Surrogate-model predictions

When the Cd_Ga substitutional defect as a nearest neighbour of Ag occupying one Ga site in wurtzite GaN (P63mc) is calculated with surrogate HSE06 (remark: shallow levels aren't counted), the E(-1/-2) − E_VBM is 1.34 eV.
We ran ML-predicted HSE06 on the first-neighbour pair formed by an interstitial Fe atom and one Fe atom in an interstitial position in bixbyite Sc2O3 (remark: shallow levels aren't counted) and found that its transition level for -1/-2 relative to the VBM is 5.55 eV.
We ran surrogate HSE06 on an extra, interstitial nitrogen atom beside lanthanum substituting for hafnium in m-HfO2 (remark: shallow levels aren't counted) and found that its transition level for -1/-2 relative to the VBM is 2.87 eV.
We ran surrogate HSE06 on the Pd-on-Si substitution as a nearest neighbour of In on the Si sublattice in diamond cubic Si (remark: shallow levels aren't counted) and found that its ε(+1/0) referenced to the valence band edge is 0.45 eV.